Estimates for ideal, clean interfaces

AlO$_{2}$H(100) [Pnma]/BAsO$_{4}$(100) [I-4] interface | ML-estimated r²SCAN+rVV10 | work per unit area to separate the interface into two free surfaces: 0.46 J/m²
NbP(103) [I4$_{1}$md]/Nb(111) [Im-3m] interface | ML-estimated r²SCAN+rVV10 | work per unit area to separate the interface into two free surfaces: 3.72 J/m²